Surrogate-model predictions

Fm-3m Al(100) on Fm-3m SnF3(100); ML-estimated r2SCAN+rVV10 (remark: this method failed a lab check: work of separation); work of separation: 0.55 J/m²
Pt2B(0001) (P63/mmc) with a LaNi2(110) (Fd-3m) overlayer; ML-estimated r2SCAN+rVV10; work of separation: 3.82 J/m²